A fitted model's guesses.

Formula; Space group; System; Method; Energy to exchange two nearby atoms [eV]
BaLu4Cd2O9; Aem2; cadmium–lutetium anti-site defect pair, charge: 0; ML-r2SCAN; 0.52
Sr6LaYPd16; P-62m; palladium–lanthanum anti-site defect pair, charge: 0; ML-r2SCAN; 2.80
Fe6NiIr; P4/mmm; nickel–iridium anti-site defect pair, charge: 0; ML-r2SCAN; -0.18
LiHo6Si2Se6N5; P-1; selenium–holmium anti-site defect pair, charge: 0; ML-r2SCAN; 6.74